Learned estimates of DFT results for real and hypothetical materials (not simulated directly).

| Compound | Space group | Method | Bulk modulus [GPa] |
|---|---|---|---|
| Mn5Ga2 | R-3m | ML-r²SCAN | 83 |
| Sn₅Mn₃ | P4̄n2 | ML-r²SCAN | 52 |
| Ru₄Fe₃V | Pmmm | ML-r²SCAN | 241 |
| Pt₅Li₃ | P6̄m2 | ML-r2SCAN+rVV10 | 154 |
| Ga₄Au₃ | R3̄m | ML-r²SCAN | 91 |
| Pd₃Co | P6₃/mmc | ML-r²SCAN | 178 |
| CaP₂O₇ | P1̄ | ML-r2SCAN+U | 27 |
| Hf3ScIn3Co4Ag4 | C2 | ML-r²SCAN | 117 |
| AgAsSe₃ | Cmc2₁ | ML-r2SCAN+rVV10 | 28 |
| Zn₄TiSn₃ | R3̄m | ML-r²SCAN | 70 |
| T2-Nb₅SiB₂ | - | ML-r²SCAN | 226 |
| SrCaEr4In6Ag2Au4 | Amm2 | ML-r²SCAN | 74 |